Values estimated by a neural network (not first-principles results):

Compound, Space group, Case, Theory, Remark, Result
Zn₆GaTe, P4/mmm, -, ML-r²SCAN, -, shear modulus 16 GPa
La4Mg11TaN13, P-6m2, -, ML-r²SCAN and HSE06, -, electronic permittivity 6.0
amorphous W32Se68, -, -, ML-r²SCAN+rVV10, a learned potential made the glass, Young's modulus 40 GPa
TlBiHgF₆, P-31c, -, ML-HSE06, -, estimated band gap 3.9 eV
Ba₂CaLaTe₄, P2/m, -, ML-r²SCAN+rVV10, -, shear modulus 23 GPa
72.4Al₂O₃·27.6SiO₂ glass, -, -, ML-HSE06, a learned potential made the glass, estimated gap with tail states 5.4 eV
Ta₀.₆₄Si₀.₃₆O₁.₂₀₉N₀.₇₄₁ glass, -, -, ML-HSE06, a learned potential made the glass, estimated gap with tail states 3.2 eV
Mg₀.₆Zr₀.₄O₁.₄ on monolayer MoSe₂, -, -, ML-r²SCAN with hybrid band edges, a learned potential made the glass; this method failed a lab check, electron barrier 2.5 eV
Sr₅SeS₄, C2/m, "(100) slab, from the bulk band edges", ML-HSE06, -, ionization energy 5.1 eV
CClF3, Cmc21, (001) surface, ML-r²SCAN+rVV10, -, surface energy 0.1 J/m2
AlCu₉Au₂₁, Pmma, -, ML-r²SCAN, -, estimated band gap 0.0 eV
"ZrO₂/largely disordered Ga₃Al interface, interfacial oxygen 4.5 nm⁻²", -, -, ML-r²SCAN, a learned potential made the glass; this method failed a lab check, effective work function 3.9 eV
strontium trisulfide, P-42₁m, (100) slab, ML-r²SCAN, -, ionization energy 5.6 eV
MgTa3O, Cmcm, -, ML-r²SCAN, -, formation energy -0.8 eV/atom
Ce₂ZrCu₄Ag₈Pd₃, Ima2, -, ML-r²SCAN, -, plasma frequency 2.9 eV
87.6SiO₂·10.1Ta₂O₅·2.2Al₂O₃ glass, -, -, ML-HSE06, a learned potential made the glass, estimated gap with tail states 5.3 eV